Estimates, from a fitted model

ML-estimated transverse sound velocity [km/sec]:
HoSc<sub>3</sub>Tl 2.33
BaZn2Ga2Sb2As2 2.28
Ta3Si 2.71
Fe<sub>6</sub>Te<sub>6</sub>S 1.76
CCl<sub>5</sub>Lu<sub>3</sub> 1.91
cubic Mg<sub>2</sub>Si<sub>0.44</sub>Ge<sub>0.55</sub>Bi<sub>0.01</sub> (Fm-3m, cubic) 4.17
Cu<sub>0.16</sub>Ag<sub>0.84</sub>InTe<sub>2</sub> 1.57
Mn<sub>2</sub>FeSiAs<sub>2</sub>O<sub>10</sub> 3.10
Mo2CS 3.84
tetragonal SrCo<sub>0.7</sub>Ni<sub>1.3</sub>As<sub>2</sub> (I4/mmm, tetragonal) 2.26
CaFe<sub>2</sub>As<sub>1.45</sub>P<sub>0.55</sub> 2.44
tetragonal Fe<sub>3</sub>Se (I-4, tetragonal) 2.17
RbB<sub>0.92</sub>Yb<sub>0.08</sub>S<sub>3</sub> 1.81
Sr2HgSb2 1.85
K<sub>2</sub>Pd<sub>3</sub>S<sub>2</sub> 1.92
Mg2Si0.7821Ge0.0079Sn0.2Sb0.01 4.28
Si<sub>3</sub>Te<sub>4</sub>Sn 1.75
GaBi<sub>2</sub>O<sub>2</sub> 1.80
BaSbIO<sub>2</sub> 1.73
Mn<sub>0.42</sub>Ni<sub>4</sub>Sb<sub>10.9</sub>Sn<sub>1.1</sub> 2.34
AsNiMn 2.46
Cd0.9Ba0.1Se 1.64
Zn<sub>2.99</sub>Y<sub>0.01</sub>Sb<sub>0.88</sub>Bi<sub>1.12</sub> 1.54
Zr<sub>0.4</sub>P<sub>0.6</sub> 3.73